ML estimates for materials that may not exist (not first-principles results)

barium magnesium indium oxide (Ba$_2$MgIn$_2$O$_6$) (I4/mmm), at 300 kelvin | ML-r2SCAN+U | κ$_L$ along c: 2.0 W/(m K)